# ML estimates for possibly hypothetical materials (not simulated directly)

ML-r²SCAN run on RbHfClO6 (space group #182) finished: electron polaron mass = 2.46 m_0
ML-r²SCAN run on CoInGaF6 (space group #156) finished: energy of zero-point lattice vibrations = 45.7 meV/atom
ML-r2SCAN+rVV10 run on C12H20N12K2NiO18 (space group #2) finished: shear wave velocity = 2.30 km s⁻¹
ML-r2SCAN + spin-orbit coupling run on NdSc(PO4)2 (space group P-3) finished: conduction-electron spin splitting = 0.0 meV